Task: estimate the ML-r2SCAN meta-GGA result for glassy TiO2–Ta2O5 (70.1 mol% TiO2, 29.9 mol% Ta2O5) (remark: a learned potential made the glass).
Answer: zero-frequency dielectric constant 24.3

Q: What does ML-r2SCAN meta-GGA give for amorphous Si64Ba36 oxynitride with 22% N (remark: a learned potential made the glass)?
A: The zero-frequency dielectric constant is 10.0.

Task: estimate the ML-r2SCAN meta-GGA result for amorphous B30Ge27Al24Si19 oxide (remark: a learned potential made the glass).
Answer: zero-frequency dielectric constant 5.07

Q: What does ML-r2SCAN meta-GGA give for amorphous Al68K32 oxide (remark: a learned potential made the glass)?
A: The zero-frequency dielectric constant is 7.43.

Q: What does ML-r2SCAN meta-GGA give for glassy La2O3–HfO2–Al2O3 (37.5 mol% La2O3, 43.8 mol% HfO2, 18.8 mol% Al2O3) (remark: a learned potential made the glass)?
A: The zero-frequency dielectric constant is 19.9.

Q: What does ML-r2SCAN meta-GGA give for amorphous Ti42Zr41Ba17 oxide (remark: a learned potential made the glass)?
A: The zero-frequency dielectric constant is 21.7.

Task: estimate the ML-r2SCAN meta-GGA result for amorphous Sb16P84 (remark: a learned potential made the glass).
Answer: zero-frequency dielectric constant 17.2

Q: What does ML-r2SCAN meta-GGA give for glassy SiO2–ZnO–Ga2O3–WO3 (38 mol% SiO2, 35.8 mol% ZnO, 11.7 mol% Ga2O3, 14.5 mol% WO3) (remark: a learned potential made the glass)?
A: The zero-frequency dielectric constant is 8.1.

Q: What does ML-r2SCAN meta-GGA give for glassy Se51Ge28P21 (remark: a learned potential made the glass)?
A: The zero-frequency dielectric constant is 11.6.

Task: estimate the ML-r2SCAN meta-GGA result for glassy Ca0.39B0.31Al0.3O0.87N0.29 (remark: a learned potential made the glass).
Answer: zero-frequency dielectric constant 9.8

Task: estimate the ML-r2SCAN meta-GGA result for glassy SiO2-TiO2 (molar ratio 78:22) (remark: a learned potential made the glass).
Answer: zero-frequency dielectric constant 5.24

Task: estimate the ML-r2SCAN meta-GGA result for glassy SiO2–SnO2–ZrO2–Al2O3 (42.3 mol% SiO2, 32 mol% SnO2, 22.7 mol% ZrO2, 3.1 mol% Al2O3) (remark: a learned potential made the glass).
Answer: zero-frequency dielectric constant 9.9

Task: estimate the ML-r2SCAN meta-GGA result for glassy Mg0.83Hf0.13Si0.04O0.81N0.24 (remark: a learned potential made the glass).
Answer: zero-frequency dielectric constant 12.1

Q: What does ML-r2SCAN meta-GGA give for amorphous B53Si12H16N19 at 2.239 g/cm³ (remark: a learned potential made the glass)?
A: The zero-frequency dielectric constant is 11.1.

Task: estimate the ML-r2SCAN meta-GGA result for amorphous W78H22 at 2.096 g/cm³ (remark: a learned potential made the glass).
Answer: zero-frequency dielectric constant 16.6

Task: estimate the ML-r2SCAN meta-GGA result for amorphous Al75Ag25 oxide (remark: a learned potential made the glass).
Answer: zero-frequency dielectric constant 9.8